{"compound": "AgVNO5", "space_group": "P21/m", "method": "ML-r2SCAN+U", "formation energy [eV per atom]": -1.10}
{"compound": "Ca(111) on N-ended MoN(11−20) (δ-MoN structure)", "method": "ML-r2SCAN+rVV10", "remark": "this method failed a lab check", "work of separation [J/m²]": 2.19}